# Approximate values from a learned model for real and hypothetical materials (not calculations)

Y₈Al₃Ga₃PI [I4mm] was studied in ML-r2SCAN+rVV10, where its imaginary dielectric function ε2 (interband only) at 1 eV equals 29.7.

Within ML-r²SCAN, CuInAl [C2/m] is found to have an imaginary dielectric function ε2 (interband only) at 1 eV of 43.5.